Estimated by a model fitted to DFT

Calculations on P63/mmc Lu(10-11) on Cmcm Zr3AlN(001) with estimated r²SCAN+rVV10 yield a work of separation of 2.9 J/m².
Calculations on tetragonal NbRu(101) on top of tetragonal CuInS₂(110) with estimated r²SCAN+rVV10 (remark: this method failed a lab check: work of separation) yield a work of separation of 2.6 J/m².
With estimated r²SCAN+rVV10, we obtain for P-421c Pd4S(001) on Pm-3n Nb3Te(100) a work of separation of 4.7 J/m².
Calculations on matlockite-type BaHCl(101) on top of cubic PbS(100) with estimated r²SCAN+rVV10 yield a work of separation of 0.6 J/m².
With estimated r²SCAN+rVV10, we obtain for orthorhombic VB(001) on top of FeB-type TiB(001) a work of separation of 4.9 J/m².
Calculations on cubic KBr(100) on top of cubic NaBr(100) with estimated r²SCAN+rVV10 yield a work of separation of 0.2 J/m².
With estimated r²SCAN+rVV10, we obtain for tetragonal NbAs(101) on top of rhombohedral Y₂C(0001) a work of separation of 3.4 J/m².
With estimated r²SCAN+rVV10, we obtain for body-centered cubic Na(100) on top of tetragonal SrTiN₂(001) (remark: this method failed a lab check: work of separation) a work of separation of 0.4 J/m².
With estimated r²SCAN+rVV10, we obtain for B1 NdS(100) on top of hexagonal MoP(0001) a work of separation of 2.6 J/m².
Calculations on C49 HfGe₂(021) on top of cubic AlAs(110) with estimated r²SCAN+rVV10 (remark: this method failed a lab check: work of separation) yield a work of separation of 0.9 J/m².
Calculations on Cmcm Pd3Te2(021) on Im-3m W(111) with estimated r²SCAN+rVV10 yield a work of separation of 3.8 J/m².
Calculations on D019 Ti₃Al(101̄0) on top of cubic TbHg(110) with estimated r²SCAN+rVV10 yield a work of separation of 2.9 J/m².
Calculations on Pm-3m Ti3InN(111) on Fm-3m NaBr(110) with estimated r²SCAN+rVV10 (remark: this method failed a lab check: work of separation) yield a work of separation of 0.7 J/m².
With estimated r²SCAN+rVV10, we obtain for C2/m TaSb2(001) on F-43m NiMnSb(111) a work of separation of 2.8 J/m².
Calculations on antifluorite Ir₂P(111) on top of cubic SrTl(100) with estimated r²SCAN+rVV10 yield a work of separation of 2.5 J/m².
With estimated r²SCAN+rVV10, we obtain for Fm-3m CoSi2(110) on F-43m TaRuSb(110) (remark: this method failed a lab check: work of separation) a work of separation of 3.4 J/m².
With estimated r²SCAN+rVV10, we obtain for cubic Rb₂Te(110) on top of cubic TiNiSn(100) a work of separation of 0.9 J/m².
With estimated r²SCAN+rVV10, we obtain for cubic Laves phase YRh₂(110) on top of cubic CdF₂(110) (remark: this method failed a lab check: work of separation) a work of separation of 2.6 J/m².
Calculations on Ni(001) on a NbSi₂(0001) (C40 type) substrate with estimated r²SCAN+rVV10 (remark: this method has passed no lab check, and failed one on pairs that react) yield a work of separation of 5 J/m².
With estimated r²SCAN+rVV10, we obtain for cubic ZrN(100) on top of matlockite-type BaHBr(001) (remark: this method failed a lab check: work of separation) a work of separation of 0.6 J/m².
With estimated r²SCAN+rVV10, we obtain for orthorhombic LaRh(010) on top of cubic CdTe(110) (remark: this method failed a lab check: work of separation) a work of separation of 1.2 J/m².
With estimated r²SCAN+rVV10, we obtain for monoclinic NbSb₂(201̄) on top of tetragonal FePd(001) a work of separation of 3.1 J/m².
With estimated r²SCAN+rVV10, we obtain for F-43m SiC(110) on P212121 BeO2H2(001) a work of separation of 2.3 J/m².
With estimated r²SCAN+rVV10, we obtain for cubic Nb₃Sn(110) on top of orthorhombic inverse perovskite Sr₃SiO(100) (remark: this method failed a lab check: work of separation) a work of separation of 1.9 J/m².
With estimated r²SCAN+rVV10, we obtain for Ir(001) on a W₅Si₃(101) (W5Si3 type) substrate (remark: this method has passed no lab check, and failed one on pairs that react) a work of separation of 5.6 J/m².
With estimated r²SCAN+rVV10, we obtain for trigonal ZrTe₂(0001) on top of cubic ScAl₃(111) a work of separation of 0.8 J/m².
With estimated r²SCAN+rVV10, we obtain for tetragonal Hf₂Ge(101) on top of zircon GdVO₄(110) (remark: this method failed a lab check: work of separation) a work of separation of 1.8 J/m².
With estimated r²SCAN+rVV10, we obtain for rhombohedral Ni₃S₂(011̄2) on top of rhombohedral CsICl₂(011̄2) (remark: this method failed a lab check: work of separation) a work of separation of 1.5 J/m².
Calculations on hexagonal ZrB₂(0001) on top of orthorhombic PdF₄(110) with estimated r²SCAN+rVV10 (remark: this method failed a lab check: work of separation) yield a work of separation of 9.4 J/m².
With estimated r²SCAN+rVV10, we obtain for orthorhombic InOF(011) on top of tetragonal CuGaSe₂(110) a work of separation of 0.6 J/m².
With estimated r²SCAN+rVV10, we obtain for Pb(111) on a LiTaO₃(112̄0) (lithium niobate type) substrate (remark: this method failed a lab check: a work of adhesion's change between two substrates) a work of separation of 0.4 J/m².
With estimated r²SCAN+rVV10, we obtain for cubic PdCu₃(111) on top of orthorhombic BaI₂(001) (remark: this method failed a lab check: work of separation) a work of separation of 0.8 J/m².